Machine-learning estimates for real and hypothetical materials (not calculations).

crystal; method; remark; work of interfacial separation [J m⁻²]
rhombohedral CuRhO2 (10-14) on top of rhombohedral calcium cyanamide (01-12); ML-r2SCAN+rVV10; this method failed a lab check; 1.26
silica (001) (I-42d) on top of rhombohedral GST124 (0001); ML-r2SCAN+rVV10; this method failed a lab check; 0.63
I41/amd TiO2(101) on P63mc ZnO(10-10); ML-r2SCAN+rVV10; this method failed a lab check; 1.10
cubic aluminum phosphide (110) on top of B1 cadmium oxide (100); ML-r2SCAN+rVV10; this method failed a lab check; 1.38